cubic MgAl2O4 (100)/cubic BP (110) stack
functional: ML-r2SCAN+rVV10 with HSE06 band edges
valence-band offset (film minus the substrate): -3.94 eV

P42/ncm AuI(001) on Fm-3m LaP(100)
functional: ML-r2SCAN+rVV10 with HSE06 band edges
valence-band offset (film minus the substrate): -0.97 eV

orthorhombic Sr3GeO (010)/orthorhombic Rb2S3 (100) stack
functional: ML-r2SCAN+rVV10 with HSE06 band edges
valence-band offset (film minus the substrate): 1.90 eV

orthorhombic BaCu2S2 (001)/cubic BP (110) stack
functional: ML-r2SCAN+rVV10 with HSE06 band edges
valence-band offset (film minus the substrate): -0.03 eV

tetragonal Bi2OS2 (001)/tetragonal CdZnTe2 (100) [zincblende (110)] stack
functional: ML-r2SCAN+rVV10 with HSE06 band edges
valence-band offset (film minus the substrate): -0.52 eV

orthorhombic GeSe (100)/hexagonal CdSe (10-10) stack, coincidence cell 2
functional: ML-r2SCAN+rVV10 with HSE06 band edges
valence-band offset (film minus the substrate): 0.93 eV

cubic NbRuSb (110)/cubic LuNiSb (110) stack
functional: ML-r2SCAN+rVV10 with HSE06 band edges
valence-band offset (film minus the substrate): -0.42 eV

orthorhombic AlInN2 (010) [wurtzite (10-10)]/antiferroelectric PbZrO3 (001) stack
functional: ML-r2SCAN+rVV10 with HSE06 band edges
valence-band offset (film minus the substrate): 0.43 eV

B1 KF (100)/cubic PbSe (110) stack
functional: ML-r2SCAN+rVV10 with HSE06 band edges
valence-band offset (film minus the substrate): -4.37 eV

Fm-3m PbSe(110) on P42/mnm TiO2(100)
functional: ML-r2SCAN+rVV10 with HSE06 band edges
valence-band offset (film minus the substrate): 2.99 eV

Pm-3m Ca3BiN(110) on Fddd Sc2Se3(001)
functional: ML-r2SCAN+rVV10 with HSE06 band edges
valence-band offset (film minus the substrate): 1.34 eV

monoclinic ScAl3N4 (010) [wurtzite (11-20)]/orthorhombic K2SO4 (001) stack
functional: ML-r2SCAN+rVV10 with HSE06 band edges
valence-band offset (film minus the substrate): 2.44 eV

orthorhombic AlGaN2 (010) [wurtzite (10-10)]/cubic CsCl (110) stack
functional: ML-r2SCAN+rVV10 with HSE06 band edges
valence-band offset (film minus the substrate): 1.60 eV

orthorhombic FeSe2 (001)/cubic ZnS (110) stack
functional: ML-r2SCAN+rVV10 with HSE06 band edges
valence-band offset (film minus the substrate): 1.06 eV

trigonal MgI2 (0001)/cubic Si (100) stack
functional: ML-r2SCAN+rVV10 with HSE06 band edges
valence-band offset (film minus the substrate): -1.89 eV

R-3m TlBiS2(10-14) on F-43m InP(100)
functional: ML-r2SCAN+rVV10 with HSE06 band edges
valence-band offset (film minus the substrate): 0.16 eV

NaCl-type KH (100)/rhombohedral B6P (01-12) stack
functional: ML-r2SCAN+rVV10 with HSE06 band edges
valence-band offset (film minus the substrate): -0.47 eV

R3m BaTiO3(11-20) on I-42d ZnSnAs2(100)
functional: ML-r2SCAN+rVV10 with HSE06 band edges
valence-band offset (film minus the substrate): -3.30 eV

cubic AlAs (110)/cubic ZnFe2O4 (110) stack
functional: ML-r2SCAN+rVV10 with HSE06 band edges
valence-band offset (film minus the substrate): 1.53 eV

orthorhombic SrBi2Ta2O9 (100)/tetragonal RuIn3 (101) stack
functional: ML-r2SCAN+rVV10 with HSE06 band edges
valence-band offset (film minus the substrate): -2.92 eV

cubic Xe (111)/cubic LiCl (100) stack
functional: ML-r2SCAN+rVV10 with HSE06 band edges
valence-band offset (film minus the substrate): -0.12 eV

P-3m1 MgCl2(0001) on I-43d Bi4Si3O12(110)
functional: ML-r2SCAN+rVV10 with HSE06 band edges
valence-band offset (film minus the substrate): -1.63 eV

monoclinic MgWO4 (110)/tetragonal CuGaS2 (101) stack, coincidence cell 2
functional: ML-r2SCAN+rVV10 with HSE06 band edges
valence-band offset (film minus the substrate): -3.38 eV

I41/a BaMoO4(101) on R-3 ZnSnF6(11-20)
functional: ML-r2SCAN+rVV10 with HSE06 band edges
valence-band offset (film minus the substrate): 3.45 eV